Compound  Symmetry  Functional  Estimated bandgap [eV]
Fr2CsSi3Ge6P9  P-1, no. 2  ML-hybrid DFT (HSE06)  1.82